Calculated results with some random noise added

| Crystal | Space group | System | Method | Remark | Result |
|---|---|---|---|---|---|
| La2O3 | - | mobile interstitial Ru in charge state +1, hexagonal, unpaired electrons: 1 | approximate r2SCAN | - | energy barrier for diffusion (excluding formation) (within the (0 0 1) plane) 2.31 eV |
| zircon, ZrSiO4 | - | Al in place of one Si atom next to substitutional N on the O sublattice | approximate HSE06 | the host may rearrange around N_O(+4) | energy released by the reaction Al_Si(-1) + N_O(+4) → Al_Si–N_O(+3) 3.83 eV |
| wurtzite AlN | - | Ca atom occupying an Al site paired with Zn substituting for Al | approximate HSE06 | - | defect-pair binding energy for Ca_Al(+1) + Zn_Al(0) → Ca_Al–Zn_Al(+1) -0.25 eV |
| Y2O3 | Ia-3 | interstitial helium diffusion, bixbyite, charge 0 | approximate r2SCAN | - | activation energy for migration (in all three dimensions) 0.45 eV |
| litharge-type SnO | - | In atom at an interstitial site [+1] | approximate r2SCAN | - | migration enthalpy (within the (0 0 1) plane) 0.51 eV |
| zinc-blende ZnS | F-43m | 1NN complex of the Zn monovacancy with Ag occupying one Zn site | approximate HSE06 | Ag_Zn–v_Zn can rearrange into a lower defect | transition level above valence band (-2/-3) 1.57 eV |
| monoclinic ZrO2 | P21/c | C replacing an O atom next to a H interstitial | approximate HSE06 | - | complex binding energy, C_O(-2) + H_i(+1) → C_O–H_i(-1) 1.82 eV |
| m-HfO2 | - | nearest-neighbor pair of a S_O substitution and a Ba_Hf substitution | approximate HSE06 | Ba_Hf–S_O(+4) may not be converged | thermodynamic +4/+2 level above the valence band 1.41 eV |
| zinc-blende GaAs | F-43m | S on As's site next to a vacancy of Ga | approximate HSE06 | v_Ga can rearrange into a lower defect | association energy for S_As(+1) + v_Ga(-1) → S_As–v_Ga(0) 0.91 eV |
| bulk 2H-MoS2 | - | complex of Ti replacing a Mo atom and the S vacancy | approximate HSE06 | - | binding energy (positive if they attract) (Ti_Mo(-2) + v_S(0) → Ti_Mo–v_S(-2)) 0.1 eV |
| h-BN | - | Si in place of one B atom beside a N_B substitution | approximate HSE06 | - | energy lowering upon pairing, N_B(0) + Si_B(+1) → N_B–Si_B(+1) 0.34 eV |
| C54 TiSi2 | - | Ti-site Ni with an adjacent Ti vacancy | approximate r2SCAN | - | migration barrier (along [1 1 0]) 4.16 eV |